{"compound": "CaNH", "space_group": "No. 8", "method": "ML-DFT-r2SCAN", "m_h [m_0]": 1.28}
{"compound": "Sm3CuGeO7", "space_group": "No. 173", "method": "ML-DFT-r2SCAN", "m_h [m_0]": 4.1}